Properties predicted by machine learning.

ML-DFT-r2SCAN predicts that BaMgZrO4 (space group #146) (remark: without LO-TO splitting) has a top optical phonon of 754 cm-1.
ML-HSE06+SOC predicts that In0.5Ga0.5As/GaAs on GaAs(110) (remark: this method failed a lab check) has a hole barrier from the first layer into the second of 0.2 eV.